The following values are all machine-learning estimates of the named functional's results, rather than calculations or measurements. Some random noise has been added.

We report the ML-predicted HSE E_bind (neutral pair from neutral constituents, > 0 is attractive) for the Hf_Mg–V_O complex in magnesium oxide as 1.56 eV.
Applied to the Zn-Au pair (Zn_i–Au_i) in hexagonal La2O3 (P-3m1, trigonal), ML-predicted HSE gives the binding energy (neutral defects, isolated defects minus complex) as 4.49 eV.
In the case of Mg on In's site next to Nb on In's site in bixbyite In2O3 (Ia-3), the binding energy (positive if they attract) (between neutral defects) from ML-predicted HSE is 2.98 eV.
This section concerns the Cu adatom next to Au on the W sublattice in WS2 monolayer (remark: all defects neutral), whose defect-pair binding energy in ML-predicted HSE is 2.7 eV.
The ML-predicted HSE functional places the association energy (isolated defects minus complex) for neutral pair from neutral constituents for silver at an interstitial site adjacent to germanium-site phosphorus (Ag_i–P_Ge) in tetragonal germanium(IV) oxide at 0.8 eV.
The ML-predicted HSE binding energy (positive if they attract) (between neutral defects) for the Hf-H pair (Hfᵢ–Hᵢ) in tetragonal strontium titanate is 0.2 eV.
